# Estimates from a network trained on simulations for known or invented materials (not simulated directly)

We ran ML-r2SCAN+rVV10 on the (11-1) surface of VPS4 [C2/m] (from the bulk band edges) and found that its valence band maximum below the vacuum level is 5.90 eV.
We ran ML-r2SCAN+rVV10 on the (11-20) surface plane of Sc5Ge [R32, No. 155] and found that its γ_surf is 1.41 J/m2.
We ran ML-r²SCAN on ErCuW2O8 [P-1, No. 2] and found that its total (electronic + ionic) dielectric constant is 16.6.
We ran ML-HSE06 + spin-orbit coupling on the junction between GaAs0.3125Sb0.6875 and CdSe (substrate: CdS(001)) (remark: this method failed a lab check) and found that its valence band lineup (GaAs0.3125Sb0.6875 measured from CdSe) is 1.31 eV.
When TiO2(100) (P4_2/mnm) with a GeO2(10-10) (P3_121) overlayer is calculated with ML-r2SCAN+rVV10 with HSE06 band edges, the valence band lineup (GeO2 measured from TiO2) is -1.32 eV.
When the single-layer BiOI/Cd(10-10) interface is calculated with ML-r2SCAN+rVV10, the work per unit area to rigidly separate the interface is 0.30 J/m2.
When Tl2MgPaSe4 [P2/m, No. 10] is calculated with ML-r2SCAN+rVV10, the incompressibility is 45.9 GPa.
When the interchange of one Fe atom and one As atom in Fe3As2 [R-3m, No. 166] (charge: 0) is calculated with ML-r²SCAN, the formation energy of a pair of neighbouring anti-site defects is 3.09 eV.
When amorphous Co0.53Li0.24Zr0.23 is calculated with ML-r²SCAN (remark: a learned potential made the glass), the ΔEf is 0.03 eV/atom.
We ran ML-r2SCAN+rVV10 on NiIn36Te17Se18 [P3m1] and found that its shear modulus is 13.9 GPa.
When the (20-1) surface plane of Al8InGa3P12 [C2, No. 5] is calculated with ML-r²SCAN, the valence band maximum below the vacuum level is 5.76 eV.
When GaAs0.875P0.125/ZnSe on GaAs(110) is calculated with ML-HSE06 + spin-orbit coupling (remark: this method failed a lab check), the conduction band lineup (ZnSe measured from GaAs0.875P0.125) is 0.02 eV.